According to an ML model of a learned potential, amorphous Sr57As26Al17 oxynitride with 26% N has a mass density ρm of 4.18 g/cm3. At the ML model of a learned potential level, amorphous Ga23Sb12Se52S13 shows a mass density ρm of 4.61 g/cm3. According to an ML model of a learned potential, silicon lanthanum titanium oxide glass (Si0.53La0.41Ti0.06O1.795) has a mass density ρm of 4.18 g/cm3. At the ML model of a learned potential level, amorphous Si84Al10Ti6 oxide shows a mass density ρm of 2.21 g/cm3.